Learned estimates of DFT results for real and hypothetical materials

ML-r2SCAN gives an amorphous SiO2/HfO2 stack with an oxide layer whose cations are 50% niobium and 50% gallium (remark: a learned potential made the glass; this method failed a lab check; the HfO2 is largely crystalline) a threshold shift of -0.001 V.

ML-r2SCANh gives LaGeSbO6 in P312, No. 149 an electronic permittivity of 3.54.

ML-r2SCAN gives La2ZnO4 in Cmce, No. 64 a predicted band gap of 2.03 eV.

ML-r2SCAN+rVV10 gives Na7Ge3Se7 in P-1, No. 2 an electron effective mass of 0.95 electron masses.

ML-r2SCAN gives the (121) surface of CoGe8Pt5N6F6 in Cm a work function of 5.28 eV.

ML-r2SCAN+rVV10 gives PrDyTePb in R-3m, No. 166 a formation energy of -1.25 eV per atom.

ML-r2SCAN gives Zr2NiSi4 in Cm, No. 8 a phonon-limited resistivity at 300 K of 34.2 μΩ cm.

ML-r2SCAN+rVV10 with HSE06 band edges gives C2/m Ga2O3(100) with a Pna21 CdP2(100) overlayer a valence offset (film less substrate) of 2.97 eV.

ML-PBEsol predicts that Mn2FeCoGe2 in P-6m2 has a bulk modulus of 176 GPa.

an ML model of the study of a defect (r2SCAN, against HSE06's band edges) gives the B_Si defect in KSi2P3 in C2/c, No. 15 (remark: further charges may be stable) a defect's formation energy in mid-gap, under the growth that favours it of 1.28 eV.

ML-r2SCAN predicts that the (110) surface of Ir6FeZnTi4 in P4mm has a work function of 4.63 eV.

ML-r2SCAN+rVV10 with HSE06 band edges gives F-43m InP(110) with a P42/mnm ZnSb2O6(100) overlayer, lattice match 2 a valence offset (film less substrate) of -2.41 eV.

an ML model of the study of a defect (r2SCAN+rVV10, against HSE06's band edges) predicts that interstitial H in SnGeN2 in Pm (remark: further charges may be stable) has a defect's formation energy in mid-gap, under the growth that favours it of 0.94 eV.

ML-r2SCAN with HSE06's shift gives melt-quenched amorphous As–Te–Se (13 at.% As, 13 at.% Te and 74 at.% Se) (remark: a learned potential made the glass; this method failed a lab check) a predicted Tauc gap of 1.22 eV.

ML-r2SCAN gives Mg2NbIr2 (120) in Cmmm, No. 65 a surface energy of 1.62 J/m².

ML-r2SCAN with hybrid band edges gives amorphous Hf0.6Sc0.4O1.8 on SiGe (remark: a learned potential made the glass; this method failed a lab check) an electron barrier of 2.05 eV.

ML-HSE06 predicts that CaPd5Ga2 in Immm, No. 71 has a predicted band gap of 0.00 eV.

ML-r2SCAN predicts that PmUSn3 in Fmm2, No. 42 has a bulk modulus of 64 GPa.

ML-r2SCAN gives C8H8O2 (10-1) in P-1, No. 2 a surface energy of 0.11 J/m².

an ML model of the study of a defect (r2SCAN, against HSE06's band edges) gives the Ir_Fe defect in FeSi16C15 in Cm, No. 8 (remark: further charges may be stable) a defect's formation energy in mid-gap, under the growth that favours it of 1.86 eV.

ML-HSE06 gives W on Hf's site in Hf2ON2 in I4/mmm (remark: further charges may be stable) a transition level above valence band (0/-1) of 3.15 eV.

ML-r2SCAN predicts that a-Fe–Y–Cr–C (67 at.% Fe, 25 at.% Y, 2 at.% Cr and 6 at.% C) (remark: a learned potential made the glass) has a density of 6.19 g/cm³.

ML-r2SCAN, from the Fermi surface predicts that ScMoSi in P-62m has a mean plasma frequency of 2.50 eV.

an ML model of the study of adsorption in HSE06 (starting from r2SCAN's structures) predicts that Yb2Zn5Ga5 (121) in I4/m, No. 87 has an adsorption energy of S by HSE06 of -1.71 eV.